# Values estimated by a neural network

We ran ML-r2SCAN+rVV10 shifted to the HSE06 gap on orthorhombic K2CuGeBr5 (Cmc21) and found that its Abbe number is 12.

When monoclinic CsTlBeCl4 (P21/m) is calculated with ML-r2SCAN shifted to the HSE06 gap + SOC, the Abbe number is 31.

When monoclinic KSBr7 (Pc) is calculated with ML-r2SCAN+rVV10 shifted to the HSE06 gap, the Abbe number is 4.8.

We ran ML-r2SCAN shifted to the HSE06 gap on trigonal AlCuAg2Pd2Br6F6 (P-31c) and found that its Abbe number is 5.8.

We ran ML-r2SCAN shifted to the HSE06 gap on Tl2(LiF2)2F (P-1) and found that its Abbe number is 15.

When orthorhombic SrGaF5 (Pnma) is calculated with ML-r2SCAN shifted to the HSE06 gap, the Abbe number is 106.

We ran ML-r2SCAN+U shifted to the HSE06 gap on triclinic La4Al4TeMo3O24 (P-1) and found that its Abbe number is 31.

When rhombohedral Be4PtO6 (R-3c) is calculated with ML-r2SCAN shifted to the HSE06 gap, the Abbe number is 32.

We ran ML-r2SCAN+U shifted to the HSE06 gap on Fr2RbMnF6 (I4/mmm) and found that its Abbe number is 72.

We ran ML-r2SCAN+U shifted to the HSE06 gap on monoclinic Ba2CeSbO6 (C2/m) and found that its Abbe number is 47.

When triclinic Ge14H14O2Se2 (P-1) is calculated with ML-r2SCAN+rVV10 shifted to the HSE06 gap, the Abbe number is 7.

When monoclinic gallium(III) iodide (P21/c) is calculated with ML-r2SCAN shifted to the HSE06 gap + SOC, the Abbe number is 11.

We ran ML-r2SCAN shifted to the HSE06 gap on monoclinic Cs2NbF7 (P21/c) and found that its Abbe number is 63.

We ran ML-r2SCAN+rVV10 shifted to the HSE06 gap on monoclinic C15H12ClGaO2 (C2) and found that its Abbe number is 19.

When Mg8Fe5Al3O20 (P1) is calculated with ML-r2SCAN+U shifted to the HSE06 gap, the Abbe number is 24.

When Li2ICl (P3m1) is calculated with ML-r2SCAN shifted to the HSE06 gap, the Abbe number is 35.

We ran ML-r2SCAN+rVV10 shifted to the HSE06 gap on C14H11CsO4 (C2/c) and found that its Abbe number is 25.

When triclinic C8H20N6O4S2 (P-1) is calculated with ML-r2SCAN+rVV10 shifted to the HSE06 gap, the Abbe number is 30.

When rhombohedral BaSrHg6F16 (R-3m) is calculated with ML-r2SCAN shifted to the HSE06 gap, the Abbe number is 38.

We ran ML-r2SCAN+rVV10 shifted to the HSE06 gap on orthorhombic CsPd2Cl5 (Pnma) and found that its Abbe number is 10.

When monoclinic KNa(NO3)2 (C2/c) is calculated with ML-r2SCAN shifted to the HSE06 gap, the Abbe number is 44.

When rhombohedral Al2Tl2TcAg2Cl14 (R-3) is calculated with ML-r2SCAN shifted to the HSE06 gap + SOC, the Abbe number is 13.

When monoclinic Ra2Zr6O11N2 (Cm) is calculated with ML-r2SCAN shifted to the HSE06 gap, the Abbe number is 27.

We ran ML-r2SCAN+rVV10 shifted to the HSE06 gap on monoclinic C9H9ClO3 (P21) and found that its Abbe number is 24.